Rough figures, taken from calculations and perturbed at random.

When interstitial Cl diffusion in rhombohedral Al2O3 (R-3c, corundum, 1- charge state) (remark: In r2SCAN a form with the displaced host atom further from the guest, or the host further rearranged, lies up to 0.2 eV below the lowest compact form; The r2SCAN search in 270 sites also met a path whose top is at only about 0.8 eV) is treated with approximate HSE06 hybrid DFT, the migration barrier in all three dimensions is about 1.1 eV.
The entry for Zr migration by the vacancy mechanism in NiSi2 (Fm-3m, fluorite-type, on Ni's site, paired with a vacancy of Ni) (remark: In r2SCAN the search met a form with two or more host atoms on other elements' sites, 2.4 eV under the path's top; The r2SCAN search in 96 sites also met a path whose top is at only about 3.2 eV) records the approximate r2SCAN meta-GGA barrier to migration along, but not necessarily only along, [0 1 1] as 3.91 eV.
What does approximate HSE06 hybrid DFT give for the energy of partitioning from GaAs into Al0.5Ga0.5As of antimony substituted for arsenic at the interface of Al0.5Ga0.5As grown on GaAs(001) (1.56×10¹⁴ per cm²)? 0.1 eV.
With exchange and correlation described by approximate HSE06 hybrid DFT, the association energy (positive if bound) for neutral pair from neutral constituents for a complex of Be at the Ga position and interstitial H in CuAu-I ordered In0.5Ga0.5As (P-4m2, an ordered alloy) is about 1.26 eV.
In the approximate r2SCAN meta-GGA description of a magnesium divacancy in B1 MgO, the metastable (2-/-) thermodynamic transition level above the valence band edge is about -0.2 eV.
System: Mg on Zr's site next to Ti on Zr's site in monoclinic ZrO2 (P21/c); functional: approximate PBE0; (2-/0) thermodynamic transition level above the valence band edge: 2.03 eV.
Question: For the junction between GaP and AlP on a (001) In0.0625Al0.9375P substrate, what is the valence band offset (GaP relative to AlP) in approximate HSE06 + spin-orbit coupling? Answer: 0.7 eV.
If you need the conduction band offset (AgGaS2 relative to TiPtGe) for a film of tetragonal AgGaS2(101) on cubic TiPtGe(100), approximate r²SCAN+rVV10 with HSE06 band edges gives -0.28 eV.
For a complex of B at a substitutional site and C at a substitutional site in c-Si, the approximate HSE06 hybrid DFT association energy (positive if bound) for neutral pair from neutral constituents is -0.50 eV.
Q: What is the approximate r²SCAN (VASP, relaxed, k points: 4, spin orbit: False) n-SBH change for a substitutional indium impurity at the a-Ti0.62(Si,Ge)0.38-on-Si0.5Ge0.5 contact (sample 1, atomic plane 3, Si site 1, first shell of 2 Ge and 2 Si)? A: 0.38 eV.
Next is a complex of Sr at the Hf position and interstitial Li in monoclinic HfO2 (remark: the host may rearrange around Sr_Hf(0)), where approximate HSE06 hybrid DFT puts the association energy (positive if bound) for neutral pair from neutral constituents at 4.42 eV.
The energy of segregation from the bulk that approximate r²SCAN (VASP, relaxed) assigns to Ga for Si in the film (site 11, with 7 Ti and 2 Si as neighbours) at a contact of amorphous Ti0.50(Si,Ge)0.50 on Si0.5Ge0.5, sample 7 is -0.40 eV.
This section concerns a film of antiferroelectric PbZrO3(100) on SiO2(100) (P4_12_12), whose conduction band offset (PbZrO3 relative to SiO2) in approximate r²SCAN+rVV10 with HSE06 band edges is about -0.19 eV.
We consider a vacancy of Hf next to interstitial H in HfSiO4 (I41/amd) (remark: the host may rearrange around v_Hf–H_i(+1)), for which the approximate HSE06 hybrid DFT (-/+) thermodynamic transition level above the valence band edge is about 1.2 eV.
Using approximate r2SCAN meta-GGA, we find that the E_seg at the most stable site for Cd-doped Ti at 900 K is -0.28 eV.
Result for C substituting for Ge at the interface between GaAs and the Ge(001) substrate (1.55×10¹⁴ per cm²), approximate HSE06 hybrid DFT level, change in the band offsets of GaAs relative to Ge: about 0.09 eV.
This section concerns C on B's site next to a vacancy of B in h-BN (P63/mmc), whose (2-/-) thermodynamic transition level above the valence band edge in approximate PBE0 is about 4.1 eV.
For interstitial N diffusion in cubic InP (F-43m, zinc-blende, neutral charge state, unpaired electrons: 1) (remark: In r2SCAN, at the highest saddle, a mostly filled level lies 0.20 eV above the host's conduction edge, so with that method's gap the defect may not hold this charge there), the migration barrier in all three dimensions expected from approximate r2SCAN meta-GGA is 1.1 eV.
